Output of a DFT surrogate for materials that may not exist (not first-principles results):

Zn3Sn2O7 (space group I4/mmm) was studied in ML-r2SCAN meta-GGA, where its average volume per atom equals 11.4 Å^3/atom.